Approximate values from a learned model for possibly hypothetical materials (not calculations):

formula & symmetry & theory & mean electron effective mass [m_e] \\
\hline
MgLiKS$_2$ & I-4m2, #119 & ML-DFT-r2SCAN & 0.34 \\